Predictions of a model fitted to DFT.

Formula; Method; Remark; Conduction offset (film less substrate) [eV]
P42/mnm GeO2(110) on R-3m MgCN2(01-12); ML-r²SCAN+rVV10 with HSE06 band edges; -; -3.04
P42/m PdS(101) on R-3m NaYS2(10-14), fit 4; ML-r²SCAN+rVV10 with HSE06 band edges; -; -1.71
P-4m2 InGaSb2(100) [zincblende (110)] on Amm2 BaTiO3(010); ML-r²SCAN+rVV10 with HSE06 band edges; -; -0.01
I-42m Cu2CdSnTe4(001) on P63/mmc MoSe2(0001); ML-r²SCAN+rVV10 with HSE06 band edges; -; -0.19
carbon(111) [Fd-3m] covered by strontium tungstate (112) [I41/a]; ML-r²SCAN+rVV10 with HSE06 band edges; -; -1.62
HZO(001) [P-1] [baddeleyite (001)] covered by CaCd2P2(10-11) [P-3m1]; ML-r²SCAN+rVV10 with HSE06 band edges; -; -0.23
cesium chloride (110) [Pm-3m] covered by KErS2(0001) [R-3m]; ML-r²SCAN+rVV10 with HSE06 band edges; 4f levels left out; -0.80
barium titanate (100) [P4mm] covered by GST124(0001) [R-3m]; ML-r²SCAN+rVV10 with HSE06 band edges; -; -0.79
lithium chloride (100) [Fm-3m] covered by bismuth telluride (0001) [R-3m]; ML-r²SCAN+rVV10 with HSE06 band edges; -; -4.86
zinc tin arsenide (110) [I-42d] covered by platinum diphosphide (110) [Pa-3]; ML-r²SCAN+rVV10 with HSE06 band edges; -; 0.79
strontium disulfide (001) [I4/mcm] covered by tin diselenide (0001) [P-3m1], fit 2; ML-r²SCAN+rVV10 with HSE06 band edges; -; -1.32
magnesium ditelluride (110) [Pa-3] covered by copper scandium oxide (10-10) [P63/mmc]; ML-r²SCAN+rVV10 with HSE06 band edges; -; 1.04
KDyS2(10-14) [R-3m] covered by lanthanum gallate (110) [Pnma]; ML-r²SCAN+rVV10 with HSE06 band edges; 4f levels left out; 0.10
Fm-3m NaBr(110) on R3c BiFeO3(11-20); ML-r²SCAN+rVV10 with HSE06 band edges; -; 1.73
silicon(110) [Fd-3m] covered by silver indium selenide (101) [I-42d], fit 3; ML-r²SCAN+rVV10 with HSE06 band edges; -; -0.65
CuPN2(101) [I-42d] covered by copper zinc germanium selenide (001) [I-42m]; ML-r²SCAN+rVV10 with HSE06 band edges; -; -1.73
copper(I) iodide (110) [F-43m] covered by germanium selenide (100) [Pnma], fit 2; ML-r²SCAN+rVV10 with HSE06 band edges; -; -1.07
P42/mnm ZnF2(110) on P63/mmc MoSe2(0001); ML-r²SCAN+rVV10 with HSE06 band edges; -; 0.00
zinc oxide (100) [Fm-3m] covered by manganese(II) oxide (100) [Fm-3m]; ML-r²SCAN+rVV10 with HSE06 band edges; -; 1.25
dysprosium oxide (110) [Ia-3] covered by RbNdO2(10-14) [R-3m]; ML-r²SCAN+rVV10 with HSE06 band edges; 4f levels left out; -0.38
F-43m CuBr(110) on P63/mmc InGaO3(0001); ML-r²SCAN+rVV10 with HSE06 band edges; -; 1.50
zinc telluride (100) [F-43m] covered by lanthanum tantalate (001) [P21/c]; ML-r²SCAN+rVV10 with HSE06 band edges; -; -0.21
Fm-3m PbS(100) on P21/c Ca3WO6(10-1); ML-r²SCAN+rVV10 with HSE06 band edges; -; -1.12
Bi2TeO6(010) [Cmce] covered by Ag2SiS3(001) [P21/c], fit 2; ML-r²SCAN+rVV10 with HSE06 band edges; -; 1.14